Task: estimate the ML-r2SCAN+rVV10 result for PtSe₂(0001) [P3̄m1]/Cu₂ZnSnS₄(100) [I4̄] (remark: this method failed a lab check).
Answer: separation work 0.2 J m⁻²

Q: What does ML-r2SCAN+rVV10 give for Li₃PO₄(100) [Pnma]/ZnTe(100) [F4̄3m] (remark: this method failed a lab check)?
A: The separation work is 0.5 J m⁻².